Estimates, from a fitted model

# ML-estimated electrical resistivity ρ [μΩ·cm]; ML-estimated Debye temperature [K]; ML-estimated volume per atom [Å³]
Ga0.02Sn0.98 21.8 196 28.3
O7Ru3 75 570 10.54
GeW 97 398 15.15
SrNi3 49.5 294 16.13
Nb4P2Si 85 454 15.54
tetragonal Os0.8Se0.2O2 (No. 136) 44.2 382 11.60
orthorhombic Ba0.08Ca0.92Fe2B2 (No. 70) 131 481 13.05
La2Ru25P12 133 378 14.03
LiZn3 7.7 371 14.72
PrCo2B2 38.6 460 12.83
Rh17Sb15 74 277 18.02
AsOs2 120 330 14.77
Au2Sb 29.9 166 20.0
EuFePO 526 336 16.39
MoCoTe5 78 181 25.8
CeGeTe 178 226 27.3
ZrMnB4 37.7 868 8.94